ML estimates for known or invented materials (not simulated directly).

We ran ML-r²SCAN on LaHCl2 [No. 62] and found that its estimated smallest direct band-gap energy Eg,dir is 4.47 eV.

When Ba2Sb2O6(O2) [P-1] is calculated with ML-HSE, the estimated smallest direct band-gap energy Eg,dir is 4.33 eV.

We ran ML-r2SCAN+rVV10 on GeCl2 [No. 164] and found that its estimated smallest direct band-gap energy Eg,dir is 3.03 eV.

When Cd2BAsS2 [No. 156] is calculated with ML-HSE, the estimated smallest direct band-gap energy Eg,dir is 1.59 eV.

When C5H3N3 [No. 19] is calculated with ML-r2SCAN+rVV10, the estimated smallest direct band-gap energy Eg,dir is 3.74 eV.

When Ga2Sb2C4N2H16Se7 [No. 15] is calculated with ML-HSE, the estimated smallest direct band-gap energy Eg,dir is 3.03 eV.

When NpBiO4 [No. 13] is calculated with ML-GW (G0W0 from r2SCAN), the estimated smallest direct band-gap energy Eg,dir is 2.04 eV.

When C14H13Cl2NO3 [No. 2] is calculated with ML-HSE, the estimated smallest direct band-gap energy Eg,dir is 3.60 eV.